Estimates for ideal, clean interfaces

{"formula": "LaH2 (110)/BaMoO4 (001) junction", "xc": "ML-r2SCAN+rVV10", "remark": "this method failed a lab check: work of separation", "work of separation [J/m²]": 0.97}
{"formula": "film of CoAl (110) on In2O3 (01−12) (corundum type)", "xc": "ML-r2SCAN+rVV10", "remark": "this method failed a lab check: a work of adhesion's change between two substrates", "work of separation [J/m²]": 2.12}
{"formula": "YbIn (110)/Nb3Au (110) junction", "xc": "ML-r2SCAN+rVV10", "work of separation [J/m²]": 3.17}
{"formula": "Ti3O (0001)/In2Ge2O7 (010) junction", "xc": "ML-r2SCAN+rVV10", "remark": "this method failed a lab check: work of separation", "work of separation [J/m²]": 3.93}
{"formula": "Pmmn TaNi3(001) on C2/m As2Te3(100)", "xc": "ML-r2SCAN+rVV10", "remark": "this method failed a lab check: work of separation", "work of separation [J/m²]": 1.98}
{"formula": "NaAlF4 (010)/triclinic HfZrO4 (001) [baddeleyite (001)] junction", "xc": "ML-r2SCAN+rVV10", "work of separation [J/m²]": 0.61}
{"formula": "film of Ba (110) on B-ended aluminium diboride-structured ScB2 (11−21)", "xc": "ML-r2SCAN+rVV10", "remark": "this method has passed no lab check, and failed one on pairs that react", "work of separation [J/m²]": 2.31}
{"formula": "Bi2In4S9 (001)/ZnSiAs2 (110) junction", "xc": "ML-r2SCAN+rVV10", "work of separation [J/m²]": 1.03}
{"formula": "KNO3 (11-20)/RbSmO2 (10-14) junction", "xc": "ML-r2SCAN+rVV10", "work of separation [J/m²]": 0.6}
{"formula": "ScPO4 (110)/ZnSe2 (100) junction", "xc": "ML-r2SCAN+rVV10", "work of separation [J/m²]": 0.26}
{"formula": "film of Ce (111) on fluorite-structured CdF2 (110)", "xc": "ML-r2SCAN+rVV10", "remark": "this method failed a lab check: a work of adhesion's change between two substrates", "work of separation [J/m²]": 3}
{"formula": "Fm-3m Ag(100) on F-43m InP(100)", "xc": "ML-r2SCAN+rVV10", "remark": "this method failed a lab check: work of separation", "work of separation [J/m²]": 1.75}